Estimated by a model fitted to DFT

Formula & Theory & Remark & Result \\
\hline
Fm-3m Rh2P(111) on Fm-3m KBr(110) & surrogate r2SCAN+rVV10 & this method failed a lab check: work of separation & work of separation (WoS) 0.54 J/m² \\
NbGe$_{2}$(10$\bar{1}$1)/LaSeF(0001) stack & surrogate r2SCAN+rVV10 & this method failed a lab check: work of separation & work of separation (WoS) 0.83 J/m² \\
6H SiC(0001)B/AlN(0001)B stack & surrogate r2SCAN+rVV10 & - & work of separation (WoS) 3.5 J/m² \\
Pm-3m MgAg(110) on P21/m HfTe3(001) & surrogate r2SCAN+rVV10 & - & work of separation (WoS) 0.98 J/m² \\
NiB(010)/SrMg$_{2}$As$_{2}$(0001) stack & surrogate r2SCAN+rVV10 & this method failed a lab check: work of separation & work of separation (WoS) 1.25 J/m² \\
HfTe$_{3}$(001)/Ta$_{2}$AlC(0001) stack & surrogate r2SCAN+rVV10 & - & work of separation (WoS) 2.14 J/m² \\
Pm-3m Pd3Sn(100) on P-3m1 Sm2O2Se(01-11) & surrogate r2SCAN+rVV10 & this method failed a lab check: work of separation & work of separation (WoS) 1.45 J/m² \\
Ni(111)/Ta-terminated Ta$_{2}$B(001) & surrogate r2SCAN+rVV10 & this method has passed no lab check, and failed one on pairs that react & interfacial cleavage energy 5.11 J/m² \\
Pbca PdS2(001) on P-6m2 GaSe(0001) & surrogate r2SCAN+rVV10 & - & work of separation (WoS) 0.28 J/m² \\
ZrB$_{2}$(0001)/FeB(110) stack & surrogate r2SCAN+rVV10 & - & work of separation (WoS) 4.13 J/m² \\
NiAl(110)/La$_{2}$O$_{3}$(0001) & surrogate r2SCAN+rVV10 & this method failed a lab check: a work of adhesion's change between two substrates & interfacial cleavage energy 1.07 J/m² \\
Pt$_{5}$Se$_{4}$(001)/tetragonal ZrO$_{2}$(001) stack & surrogate r2SCAN+rVV10 & this method failed a lab check: work of separation & work of separation (WoS) 0.51 J/m² \\
Os(10$\bar{1}$0)/Ge(100) stack & surrogate r2SCAN+rVV10 & this method failed a lab check: work of separation & work of separation (WoS) 3.44 J/m² \\
RhTe(10$\bar{1}$1)/hexagonal CdSe(11$\bar{2}$0) stack & surrogate r2SCAN+rVV10 & this method failed a lab check: work of separation & work of separation (WoS) 0.88 J/m² \\
R-3m PtCoO2(01-12) on Pm-3m ScAl3(110) & surrogate r2SCAN+rVV10 & - & work of separation (WoS) 2.93 J/m² \\
CuSbS$_{2}$(100)/K$_{2}$PtS$_{2}$(001) stack & surrogate r2SCAN+rVV10 & - & work of separation (WoS) 0.48 J/m² \\
P6/mmm SrPd5(10-10) on Fm-3m ThGe(100) & surrogate r2SCAN+rVV10 & - & work of separation (WoS) 3.25 J/m² \\
Mo$_{3}$Ge(100)/NiTe$_{2}$(0001) stack & surrogate r2SCAN+rVV10 & - & work of separation (WoS) 2.48 J/m² \\
NiB(111)/cubic GeTe(100) stack & surrogate r2SCAN+rVV10 & this method failed a lab check: work of separation & work of separation (WoS) 1.02 J/m² \\
Ag(100)/Mo$_{3}$Si(110) stack & surrogate r2SCAN+rVV10 & - & work of separation (WoS) 2.65 J/m² \\
P6422 TaSi2(0001) on Amm2 BaTiO3(010) & surrogate r2SCAN+rVV10 & this method failed a lab check: work of separation & work of separation (WoS) 2.02 J/m² \\
Re(0001)/Pd-terminated PdCoO$_{2}$(0001) & surrogate r2SCAN+rVV10 & this method has passed no lab check, and failed one on pairs that react & interfacial cleavage energy 5.58 J/m² \\
P63/mmc Re(0001) on Fm-3m NaBr(100) & surrogate r2SCAN+rVV10 & this method failed a lab check: work of separation & work of separation (WoS) 0.48 J/m² \\
NbO(100)/hexagonal MoTe$_{2}$(0001) stack & surrogate r2SCAN+rVV10 & this method failed a lab check: work of separation & work of separation (WoS) 1.33 J/m² \\
Pm-3n Nb3Au(110) on P21 HfZrO4(001) [ferroelectric hafnia (100)] & surrogate r2SCAN+rVV10 & this method failed a lab check: work of separation & work of separation (WoS) 2.75 J/m² \\
P63/mmc Ho(10-10) on P63/mmc Cr2AlC(0001) & surrogate r2SCAN+rVV10 & - & work of separation (WoS) 3.68 J/m² \\
NdTe(100)/SrTiO$_{3}$(100) stack & surrogate r2SCAN+rVV10 & this method failed a lab check: work of separation & work of separation (WoS) 1.16 J/m² \\
Nb(110)/MoSi$_{2}$(110) & surrogate r2SCAN+rVV10 & this method has passed no lab check, and failed one on pairs that react & interfacial cleavage energy 4.43 J/m² \\
Y$_{2}$BiO$_{2}$(001)/MgMoN$_{2}$(10$\bar{1}$2) stack & surrogate r2SCAN+rVV10 & this method failed a lab check: work of separation & work of separation (WoS) 2.46 J/m² \\
NbSe$_{2}$(0001)/BaZrN$_{2}$(001) stack & surrogate r2SCAN+rVV10 & this method failed a lab check: work of separation & work of separation (WoS) 0.92 J/m² \\
SrTiO$_{3}$(100)/PbCl$_{2}$(100) stack & surrogate r2SCAN+rVV10 & - & work of separation (WoS) 0.45 J/m² \\
Pm-3m RuAl(100) on P63/mmc Zr(10-10) & surrogate r2SCAN+rVV10 & - & work of separation (WoS) 5.75 J/m² \\